Estimates from a network trained on simulations for known or invented materials (not calculations).

Al₂BeC₂ (#164); ML-r2SCAN+rVV10; Tr(κL)/3 of the isotopically pure material at 300 K (BTE, r2SCAN functional) 29 W/m·K